1. tetragonal Ni9LaSi4 [I4/mcm]: ML-r2SCAN meta-GGA spectral reflectance R(λ) at 633 nm 56 %